At the ML-r2SCAN+rVV10 with HSE06 band edges level, the Cu(111)/brookite-type TiO$_2$(001) interface shows an n-type barrier height of 0.55 eV.

According to ML-r2SCAN+U and HSE06, hexagonal RbCo(HPbO$_2$)$_3$ (space group P6$_3$22) has an ε$_{inf}$ of 4.25.

At the ML-r2SCAN+rVV10 level, amorphous Sb25Si14Te61 (remark: a learned potential made the glass) shows an energy of formation of 0.02 eV/atom.

According to ML-r2SCAN+rVV10, orthorhombic MgZn$_2$In$_6$Te$_6$S$_6$ (space group Imm2) has an estimated band gap E$_g$ of 1.20 eV.